Estimated by a model fitted to DFT

crystal; functional; remark; work of separation W_sep [J/m²]
Fm-3m LuS(100) on Pnma Sb2Se3(100); ML-predicted r2SCAN+rVV10; this method failed a lab check: work of separation; 0.9
trigonal SiTe2(10-10)/hexagonal Nb2GaC(0001) interface; ML-predicted r2SCAN+rVV10; -; 3
fcc Au(111)/monoclinic CaGa4O7(110) interface; ML-predicted r2SCAN+rVV10; this method failed a lab check: work of separation; 1.1
FeB-type ZrGe(010)/hexagonal HfB2(10-11) interface; ML-predicted r2SCAN+rVV10; -; 3.1
P6/mmm BaAg5(11-21) on I4/m Nb5Te4(100); ML-predicted r2SCAN+rVV10; -; 0.6
hexagonal Pm(0001)/kagome CoSn(20-21) interface; ML-predicted r2SCAN+rVV10; -; 2.8
orthorhombic AuSn4(010)/CsCl-type PrCd(111) interface; ML-predicted r2SCAN+rVV10; -; 2.2
D0a TaNi3(100)/orthorhombic RuP2(001) interface; ML-predicted r2SCAN+rVV10; this method failed a lab check: work of separation; 3.8
cubic HfN(100)/tetragonal CuInSe2(110) interface; ML-predicted r2SCAN+rVV10; this method failed a lab check: work of separation; 1.4
tetragonal TiAl(001)/C15 YRh2(111) interface; ML-predicted r2SCAN+rVV10; -; 3.6
L12 NbIr3(110)/cubic Ca(111) interface; ML-predicted r2SCAN+rVV10; -; 3.4
Cmcm YGe(010) on Fm-3m InTe(110); ML-predicted r2SCAN+rVV10; -; 1.5